Machine-learning estimates for known or invented materials:

ML-r2SCAN+rVV10 predicts that amorphous HfAl alloy (atomic ratio Hf:Al = 73:27) (remark: a learned potential made the glass) has a mass density of 11.6 g/cc.

ML-r2SCAN+rVV10 gives a-Al–Hf–Si–O–N (18.7 at.% Al, 10.3 at.% Hf, 9.1 at.% Si, 52 at.% O and 9.9 at.% N) (remark: a learned potential made the glass) a mass density of 5.0 g/cc.

ML-r2SCAN predicts that a-CuGeSi (atomic ratio Cu:Ge:Si = 56:17:27) (remark: a learned potential made the glass) has a mass density of 6.4 g/cc.

ML-r2SCAN+rVV10 gives a-GeSiTeSe (atomic ratio Ge:Si:Te:Se = 13:5:44:38) (remark: a learned potential made the glass) a mass density of 4.8 g/cc.

ML-r2SCAN+rVV10 gives amorphous Si88Zr12 oxynitride with 60% N (remark: a learned potential made the glass) a mass density of 3.2 g/cc.

ML-r2SCAN+rVV10 predicts that a-Al₃₀.₅Ba₁₁.₉O₅₇.₆ (remark: a learned potential made the glass) has a mass density of 3.8 g/cc.

ML-r2SCAN gives amorphous NiSiP alloy (atomic ratio Ni:Si:P = 78:4:18) (remark: a learned potential made the glass) a mass density of 8.1 g/cc.

ML-r2SCAN+rVV10 gives a-Si–Al–O–N (24 at.% Si, 18.1 at.% Al, 23.1 at.% O and 34.7 at.% N) (remark: a learned potential made the glass) a mass density of 3.0 g/cc.

ML-r2SCAN+rVV10 predicts that a-Nb₁₉.₆Al₆.₅Hf₅O₆₈.₈ (remark: a learned potential made the glass) has a mass density of 4.9 g/cc.

ML-r2SCAN+rVV10 gives a-GeSbTeSe (atomic ratio Ge:Sb:Te:Se = 34:11:16:39) (remark: a learned potential made the glass) a mass density of 5.0 g/cc.

ML-r2SCAN+rVV10 gives a-La–Al–O–N (22.3 at.% La, 22.3 at.% Al, 32.7 at.% O and 22.7 at.% N) (remark: a learned potential made the glass) a mass density of 5.1 g/cc.

ML-r2SCAN predicts that amorphous Co83B10Pb7 (remark: a learned potential made the glass) has a mass density of 9.0 g/cc.